Estimated by a model fitted to DFT

Compound, Functional, Work of separation W_sep [J/m2]
YP(100)/PdCu3(110), ML-r²SCAN+rVV10, 2.12